These calculated values have been blurred a little, so none is exact

| Crystal | Space group | Case | Method | Remark | Result |
|---|---|---|---|---|---|
| zinc-blende indium monophosphide | - | indium–phosphorus divacancy (V_In–V_P) | approximate hybrid DFT (HSE06) | - | (+/0) donor level above the valence band -0.14 eV |
| MgO | Fm-3m | N on O's site next to a vacancy of Mg | approximate hybrid DFT (HSE06) | N_O–v_Mg can rearrange into a lower defect | pairing energy (positive = bound) for (N_O–V_Mg)^{2-} formed from N_O^{0} + V_Mg^{2-} 0.53 eV |
| cubic zinc monoselenide | - | lithium–lithium defect pair (Li_Zn–Li_Zn) | approximate hybrid DFT (HSE06) | - | pairing energy (positive = bound) for neutral pair from neutral constituents 0.7 eV |
| wurtzite GaN | P63mc | Sc on Ga's site next to interstitial F | approximate hybrid DFT (HSE06) | Sc_Ga–F_i can rearrange into a lower defect; F_i can rearrange into a lower defect | pairing energy (positive = bound) for neutral pair from neutral constituents 0.51 eV |
| Y2O3 | Ia-3 | Al migration by the interstitial mechanism, bixbyite, charge +1 | approximate DFT (r2SCAN) | - | three-dimensional migration energy 0.84 eV |
| monoclinic hafnium dioxide | P21/c | fluorine–lutetium defect pair (F_O–Lu_Hf) | approximate hybrid DFT (HSE06) | - | pairing energy (positive = bound) for (F_O–Lu_Hf)^{+} formed from F_O^{+} + Lu_Hf^{0} 0.22 eV |
| diamond cubic Si | Fd-3m | Bi on Si's site next to interstitial N | approximate hybrid DFT (HSE06) | - | (+/0) donor level above the valence band -0.33 eV |
| h-boron nitride | P63/mmc | beryllium–magnesium defect pair (Be_B–Mg_B) | approximate hybrid DFT (HSE06) | Be_B–Mg_B(-2) has rearranged away from the named sites | pairing energy (positive = bound) for EF at the CBM 0.32 eV |
| alpha-quartz SiO2 | P3221 | B on Si's site next to N on O's site | approximate hybrid DFT (HSE06) | - | pairing energy (positive = bound) for (B_Si–N_O)^{2-} formed from B_Si^{-} + N_O^{-} -1.76 eV |
| ZnS | F-43m | Al migration by the interstitial mechanism, zinc-blende, charge +3 | approximate DFT (r2SCAN) | In r2SCAN a form with the displaced host atom further from the guest, or the host further rearranged, lies up to 0.3 eV below the lowest compact form | three-dimensional migration energy 2.17 eV |
| ZrO2 (zirconium oxide) | P21/c | Ge_i migration, monoclinic, net charge +4 | approximate DFT (r2SCAN) | - | ΔEm for migration in the (1 0 0) plane 2.31 eV |
| zircon (ZrSiO4) | - | fluorine–nitrogen defect pair (F_O–N_O) | approximate hybrid DFT (HSE06) | - | pairing energy (positive = bound) for (F_O–N_O)^{2+} formed from F_O^{+} + N_O^{+} -0.01 eV |
| 4H-carborundum | - | aluminum–oxygen defect pair (Al_Si–O_i) | approximate hybrid DFT (HSE06) | - | (−/3−) transition level above the valence band 3.03 eV |
| theta-aluminium oxide | - | fluorine–nitrogen defect pair (F_O–N_O) | approximate hybrid DFT (HSE06) | - | pairing energy (positive = bound) for (F_O–N_O)^{2-} formed from F_O^{-} + N_O^{-} -0.3 eV |
| La2O3 (lanthanum(III) oxide) | P-3m1 | H_i migration, hexagonal, singly negative | approximate hybrid DFT (HSE06) | - | ΔEm for migration in the (0 0 1) plane 1.31 eV |
| HfZrO4 | Pc | Al on Hf's site next to W on Hf's site, an ordered alloy | approximate hybrid DFT (HSE06) | - | pairing energy (positive = bound) for neutral pair from neutral constituents 2.86 eV |
| c-indium sesquioxide | - | carbon–titanium defect pair (C_O–Ti_In) | approximate hybrid DFT (HSE06) | - | pairing energy (positive = bound) for neutral pair from neutral constituents 0.46 eV |
| Sc2O3 (scandium(III) oxide) | Ia-3 | boron–vacancy pair moving on the scandium sublattice, bixbyite, triply negative | approximate DFT (r2SCAN) | - | three-dimensional migration energy 2.83 eV |
| 2H-molybdenum(IV) sulfide | - | chlorine–fluorine defect pair (Cl_S–F_S) | approximate hybrid DFT (HSE06) | - | pairing energy (positive = bound) for neutral pair from neutral constituents 0.64 eV |
| rhombohedral lanthanum aluminum oxide | R-3c | vacancy–hydrogen defect pair (V_La–H_i) | approximate hybrid DFT (HSE06) | - | pairing energy (positive = bound) for (V_La–H_i)^{2-} formed from V_La^{3-} + H_i^{+} 1.87 eV |
| ZnTe | F-43m | Al on Zn's site next to Cl on Te's site | approximate hybrid DFT (HSE06) | Al_Zn–Cl_Te(-2) can rearrange into a lower defect; the host may rearrange around Al_Zn–Cl_Te(-2); Al_Zn–Cl_Te can rearrange into a lower defect; the host may rearrange around Cl_Te(-1) | pairing energy (positive = bound) for (Al_Zn–Cl_Te)^{2-} formed from Al_Zn^{+} + Cl_Te^{-} + 2 e⁻ 0.75 eV |
| CaF2 | Fm-3m | Na migration by the interstitial mechanism, fluorite-type, charge +1 | approximate hybrid DFT (HSE06) | - | three-dimensional migration energy 2.68 eV |
| 2H-tungsten(IV) sulfide | - | molybdenum–vacancy defect pair (Mo_W–V_S) | approximate hybrid DFT (HSE06) | - | pairing energy (positive = bound) for (Mo_W–V_S)^{-} formed from Mo_W^{0} + V_S^{-} -0.06 eV |
| CuAu-I ordered InGaAs2 | P-4m2 | Si on Ga's site next to interstitial H, an ordered alloy | approximate hybrid DFT (HSE06) | - | pairing energy (positive = bound) for EF at the CBM 0.21 eV |
| Cu2O | Pn-3m | Cl on O's site next to Mg on Cu's site | approximate hybrid DFT (HSE06) | Cl_O–Mg_Cu can rearrange into a lower defect | (2+/+) double donor level above the valence band 0.6 eV |
| 2H-WSe2 | P63/mmc | Cl on Se's site next to P on Se's site | approximate hybrid DFT (HSE06) | - | pairing energy (positive = bound) for EF at midgap 0.83 eV |
| SnO2 (tin(IV) oxide) | P42/mnm | Pt_i migration, rutile, doubly positive | approximate hybrid DFT (HSE06) | - | migration barrier Em in the [0 0 1] direction 1.12 eV |
| YOF (yttrium oxide fluoride) | R-3m | Ru_i migration, rhombohedral, singly positive, unpaired electrons: 1 | approximate DFT (r2SCAN) | The lowest form's or the saddle's largest moves, in the smaller cell and then in HSE06, add up to over 0.8 Å, so HSE06's value is less sure | ΔEm for migration in the (0 0 1) plane 3.27 eV |
| zinc-blende GaAs | F-43m | S on As's site next to a vacancy of Ga | approximate hybrid DFT (HSE06) | v_Ga can rearrange into a lower defect | pairing energy (positive = bound) for EF at midgap 1.5 eV |
| BeO (beryllium monoxide) | P63mc | chlorine–vacancy pair moving on the oxygen sublattice, wurtzite, triply positive | approximate DFT (r2SCAN) | The guest and the vacancy have formal charges of one sign, so they may repel, and be kept together only by the definition | ΔEm for migration in the (0 0 1) plane 2.45 eV |
| wurtzite aluminium nitride | - | beryllium–hafnium defect pair (Be_Al–Hf_Al) | approximate hybrid DFT (HSE06) | - | pairing energy (positive = bound) for neutral pair from neutral constituents 4.88 eV |
| zinc-blende cadmium(II) telluride | F-43m | phosphorus–phosphorus defect pair (P_Te–P_Te) | approximate hybrid DFT (HSE06) | a lower state of P_Te–P_Te(+1) may be missing | (+/2−) transition level above the valence band 0.71 eV |